Machine-learning estimates, not calculations

According to ML-estimated r²SCAN+rVV10, the P63/mmc TiSe (10-10)/Cmc21 K2Se3 (010) interface (remark: this method failed a lab check: work of separation) has a work of separation of 1.46 J/m^2. According to ML-estimated r²SCAN+rVV10, the Im-3m Mo (110)/F-43m YPtSb (100) interface (remark: this method failed a lab check: work of separation) has a work of separation of 2.74 J/m^2. According to ML-estimated r²SCAN+rVV10, P42/mnm IrO2(110) on P4/mbm KAlF4(001) (remark: this method failed a lab check: work of separation) has a work of separation of 0.21 J/m^2. According to ML-estimated r²SCAN+rVV10, P-6m2 MoC(11-20) on P312 SrGeTeO6(0001) (remark: this method failed a lab check: work of separation) has a work of separation of 0.95 J/m^2. At the ML-estimated r²SCAN+rVV10 level, the R-3 Mo3Te4 (11-20)/P63/mmc Zr (0001) interface shows a work of separation of 2.18 J/m^2. At the ML-estimated r²SCAN+rVV10 level, I4/mmm Na2HgO2(001) on I-4 Cu2ZnSnS4(001) shows a work of separation of 0.78 J/m^2. At the ML-estimated r²SCAN+rVV10 level, P-6m2 MoP(0001) on Pnma SrZnO2(001) (remark: this method failed a lab check: work of separation) shows a work of separation of 2.64 J/m^2. According to ML-estimated r²SCAN+rVV10, the P-421m BaS3 (100)/Fd-3m Ge (111) interface has a work of separation of 1.19 J/m^2. At the ML-estimated r²SCAN+rVV10 level, Fm-3m Mg2Sn(111) on Fm-3m ZrO2(111) shows a work of separation of 0.82 J/m^2. At the ML-estimated r²SCAN+rVV10 level, the Fm-3m Co2MnSi (111)/P63/mmc SrIn2P2 (0001) interface (remark: this method failed a lab check: work of separation) shows a work of separation of 3.35 J/m^2. According to ML-estimated r²SCAN+rVV10, the P6/mmm Li3N (11-20)/R-3m YOF (0001) interface has a work of separation of 1.43 J/m^2. According to ML-estimated r²SCAN+rVV10, the Pm-3m LaZn (110)/P6/mmm ScB2 (0001) interface has a work of separation of 4.04 J/m^2.